Surrogate-model predictions

Calculations on K₂UO₄ (001) [I4/mmm]/RuSb₂ (010) [Pnnm] with ML-predicted r²SCAN+rVV10 yield an interfacial work of separation of 0.3 J/m^2.
With ML-predicted r²SCAN+rVV10, we obtain for PdSe₂ (001) [Pbca]/LiF (100) [Fm3̄m] an interfacial work of separation of 0.3 J/m^2.
Calculations on Ni (111) in contact with Mg-terminated aluminium diboride-structured MgB₂ (0001) with ML-predicted r²SCAN+rVV10 (remark: this method has passed no lab check, and failed one on pairs that react) yield an interfacial work of separation of 3.5 J/m^2.
Calculations on TiN (100) [Fm3̄m]/Re (0001) [P6₃/mmc] with ML-predicted r²SCAN+rVV10 yield an interfacial work of separation of 2.8 J/m^2.
With ML-predicted r²SCAN+rVV10, we obtain for RuTe₂ (100) [Pa3̄]/Ba₂SnO₄ (001) [I4/mmm] an interfacial work of separation of 0.4 J/m^2.
Calculations on CuAu (001) [P4/mmm]/SrCl₂ (111) [Fm3̄m] with ML-predicted r²SCAN+rVV10 (remark: this method failed a lab check: work of separation) yield an interfacial work of separation of 0.6 J/m^2.
With ML-predicted r²SCAN+rVV10, we obtain for Pt (111) [Fm3̄m]/Ti₃O (0001) [P3̄1c] an interfacial work of separation of 6.6 J/m^2.
With ML-predicted r²SCAN+rVV10, we obtain for Ccce AuSn4(001) on Fd-3m C(111) (remark: this method failed a lab check: work of separation) an interfacial work of separation of 2.8 J/m^2.
With ML-predicted r²SCAN+rVV10, we obtain for Ac (111) [Fm3̄m]/Cu₂CdSiS₄ (110) [Pmn2₁] (remark: this method failed a lab check: work of separation) an interfacial work of separation of 1.4 J/m^2.
Calculations on KDyS₂ (101̄1) [R3̄m]/CaZn₂As₂ (0001) [P3̄m1] with ML-predicted r²SCAN+rVV10 yield an interfacial work of separation of 0.5 J/m^2.
Calculations on I4/mmm MoSi2(001) on P63/mmc MoS2(0001) with ML-predicted r²SCAN+rVV10 (remark: this method failed a lab check: work of separation) yield an interfacial work of separation of 0.5 J/m^2.
Calculations on Ta₃B₂ (111) [P4/mbm]/Bi₂OS₂ (001) [P4/nmm] with ML-predicted r²SCAN+rVV10 (remark: this method failed a lab check: work of separation) yield an interfacial work of separation of 2.7 J/m^2.
Calculations on Ni₂In₃ (011̄1) [P3̄m1]/Cu (110) [Fm3̄m] with ML-predicted r²SCAN+rVV10 yield an interfacial work of separation of 2.4 J/m^2.
Calculations on AuSn (101̄1) [P6₃/mmc]/ScGe (111) [Cmcm] with ML-predicted r²SCAN+rVV10 yield an interfacial work of separation of 1.6 J/m^2.
With ML-predicted r²SCAN+rVV10, we obtain for Be (0001) [P6₃/mmc]/InF₃ (011̄2) [R3̄c] (remark: this method failed a lab check: work of separation) an interfacial work of separation of 0.7 J/m^2.
Calculations on CoCr₂O₄ (100) [Fd3̄m]/Al₂O₃ (100) [C2/m] with ML-predicted r²SCAN+rVV10 yield an interfacial work of separation of 1 J/m^2.
With ML-predicted r²SCAN+rVV10, we obtain for RuO₂ (100) [P4₂/mnm]/Ti₅Si₃ (101̄0) [P6₃/mcm] an interfacial work of separation of 5.7 J/m^2.
With ML-predicted r²SCAN+rVV10, we obtain for Cmcm Pd3Te2(010) on Pm-3m HfRu(111) an interfacial work of separation of 3.5 J/m^2.
With ML-predicted r²SCAN+rVV10, we obtain for ScSi (111) [Cmcm]/MoC (112̄0) [P6̄m2] an interfacial work of separation of 3.8 J/m^2.
Calculations on K (100) [Im3̄m]/TiAlN₂ (001) [P4/mmm] [rock salt (100)] with ML-predicted r²SCAN+rVV10 yield an interfacial work of separation of 0.4 J/m^2.
Calculations on KF (100) [Fm3̄m]/Li₃NbO₄ (100) [I4̄3m] with ML-predicted r²SCAN+rVV10 yield an interfacial work of separation of 0.5 J/m^2.
With ML-predicted r²SCAN+rVV10, we obtain for Sn (100) in contact with Pd-terminated delafossite-structured PdCoO₂ (0001) (remark: this method has passed no lab check, and failed one on pairs that react) an interfacial work of separation of 3.9 J/m^2.
With ML-predicted r²SCAN+rVV10, we obtain for AlP (111)B [F4̄3m]/BaMg₂As₂ (0001) [P3̄m1] an interfacial work of separation of 0.7 J/m^2.
With ML-predicted r²SCAN+rVV10, we obtain for Fm-3m HfO2(110) on I-42d CuBS2(101) an interfacial work of separation of 1 J/m^2.